Formula & Space group & Case & Method & Remark & Result \\
\hline
hafnium titanate (HfTiO4) & No. 2 & Cr_Ti & ML-r²SCAN with HSE06 band edges & further charges may be stable & (+/0) charge transition level above the VBM 1.92 eV \\
Ba3NiP2 & No. 62 & - & ML-r2SCAN & - & electronic part of the relative permittivity (εel) 12.0 \\
Ag2AsO2S & Cmc21 & - & ML-r²SCAN+rVV10 & - & ωp 1.80 eV \\
Dy9Mg2Ga3O20 & No. 36 & - & ML-r2SCAN & - & average linear thermal expansivity at T = 300 K 7.2 ppm/°C \\
trigonal BaMg2P2(0001)/rhombohedral Ca2AsI(10-14) interface & - & - & ML-r²SCAN+rVV10 with HSE06 band edges & - & Ev(BaMg2P2) - Ev(Ca2AsI) -0.16 eV \\
Gd3WO6(TlO3) & No. 173 & 300 K & ML-r2SCAN & - & lattice thermal conductivity κl in the absence of isotopic disorder 2.19 W/mK \\
Ca2Zr7O16 & R-3 & - & ML-r2SCAN & - & r2SCAN electronic dielectric constant 4.50 \\
potassium hexachlorotantalate(IV) (K2TaCl6) & No. 139 & (103) facet & ML-r2SCAN & - & specific surface energy 0.10 J/m² \\